Properties predicted by machine learning for known or invented materials (not calculations):

ML-RPBE predicts that WMn₃Te₄(001) [Amm2, No. 38] has a ΔE_N (RPBE) of 1.2 eV. ML-r2SCAN+rVV10 predicts that B2Sb2PtSeS6 [C2/m] has a bulk modulus K of 28 GPa. ML-r2SCAN+D3 predicts that amorphous Si12Sb11Ga5S72 (remark: a learned potential made the glass) has a form. energy of -0.3 eV/atom. ML-r2SCAN predicts that La₁₈SbRhO₃₄(010) [P2₁2₁2₁, No. 19] has a surface energy per unit area of 0.9 J/m2. ML-r2SCAN with HSE06's shift predicts that a-Se₄₆Hf₃₁Sb₂₃ (remark: a learned potential made the glass; this method failed a lab check) has a predicted Tauc gap energy ET of 1.7 eV. ML-r2SCAN+rVV10 gives Fm-3m Na2Te(110) on Cmc21 Bi2SiO5(110) (remark: this method failed a lab check) a separation work of 0.9 J/m2. an ML model of a dielectric-dependent hybrid + spin-orbit coupling gives the SrZr₀.₇₅Sn₀.₂₅O₃/SrTiO₃ interface, (001) orientation, at the in-plane lattice constant of LaScO₃ (remark: this method failed a lab check) a conduction band offset Ec(SrTiO₃) − Ec(SrZr₀.₇₅Sn₀.₂₅O₃) of -2.1 eV. ML-r2SCAN gives Sr₃HfGe₂O₉ [P2₁/c, No. 14] an effective mass of a hole (m*h) of 5 m0. ML-HSE06 gives Mg₂TeS₄(101) [I4/m, No. 87] (from the bulk band edges) an ionization potential of 6.1 eV. ML-r2SCAN predicts that a-SnO₂–SiO₂–B₂O₃ (52.4 mol% SnO₂, 40.6 mol% SiO₂, 7 mol% B₂O₃) (remark: a learned potential made the glass) has a DC dielectric constant of 8. ML-r2SCAN with HSE06 band edges gives the hydrogen vacancy (V_H) in BeB₁₂H₁₂ [R-3, No. 148] (remark: further charges may be stable) a (0/−) CTL above the VBM of 5.0 eV. ML-r2SCAN gives I dissolved in Ir at 550 K a GB segregation free energy of -1.8 eV.